# Approximate values from a learned model (not first-principles results)

NdCuS2 (P21/c), P on S's site, in the growth that favours it most by ML-r2SCAN with HSE06 band edges (remark: further charges may be stable) -> ΔH_f (E_F = E_VBM + E_g/2) 1.0 eV
AgAlP2S6 (C2), Al on S's site, in the growth that favours it most by ML-r2SCAN with HSE06 band edges (remark: further charges may be stable) -> ΔH_f (E_F = E_VBM + E_g/2) 3.9 eV
orthorhombic As3 Ba1 Cu1 Si2 (Pnma, No. 62), Sn_As defect, at the defect's most favorable μ limit by ML-r2SCAN with HSE06 band edges (remark: further charges may be stable) -> ΔH_f (E_F = E_VBM + E_g/2) 1.3 eV
tetragonal C1 O6 Si2 (I4/m, No. 87), H_O defect, at the defect's most favorable μ limit by ML-r2SCAN with HSE06 band edges (remark: further charges may be stable) -> ΔH_f (E_F = E_VBM + E_g/2) 2.6 eV
MgZnTe2 (I-42d), Co on Mg's site, in the growth that favours it most by ML-r2SCAN+rVV10 with HSE06 band edges (remark: further charges may be stable) -> ΔH_f (E_F = E_VBM + E_g/2) 0.4 eV
orthorhombic Ge2 N2 O1 (Cmc2₁, No. 36), Pdᵢ defect by an ML model of the study of a defect (r2SCAN, against HSE06's band edges) (remark: further charges may be stable) -> E_form (mid-gap Fermi level, growth conditions favoring the defect) 2.8 eV
hexagonal ordered Ga₀.₇₅Al₀.₂₅As (P6₃/mcm, No. 193), V_As defect, at the defect's most favorable μ limit by ML-r2SCAN with HSE06 band edges (remark: further charges may be stable) -> ΔH_f (E_F = E_VBM + E_g/2) 2.6 eV
Y3SbTe6 (P21/m), Y vacancy, in the growth that favours it most by ML-r2SCAN+rVV10 with HSE06 band edges (remark: further charges may be stable) -> ΔH_f (E_F = E_VBM + E_g/2) 0.7 eV
tetragonal As1 B1 Si2 (I4̄2d, No. 122), Hᵢ defect by an ML model of the study of a defect (r2SCAN, against HSE06's band edges) (remark: further charges may be stable) -> E_form (mid-gap Fermi level, growth conditions favoring the defect) 1.7 eV
orthorhombic ordered CdSe₀.₇₅S₀.₂₅ (Pmn2₁, No. 31), Cl_Se defect by an ML model of the study of a defect (r2SCAN+rVV10, against HSE06's band edges) (remark: further charges may be stable) -> E_form (mid-gap Fermi level, growth conditions favoring the defect) -0.2 eV
monoclinic Cu2 Ge1 S3 Te1 Zn1 (Cm, No. 8), Mg_Cu defect by an ML model of the study of a defect (r2SCAN, against HSE06's band edges) (remark: further charges may be stable) -> E_form (mid-gap Fermi level, growth conditions favoring the defect) 0.9 eV
tetragonal O5 S2 Tb2 Ti2 (I4/mmm, No. 139), Np_Tb defect, at the defect's most favorable μ limit by ML-r2SCAN with HSE06 band edges (remark: further charges may be stable) -> ΔH_f (E_F = E_VBM + E_g/2) 0.4 eV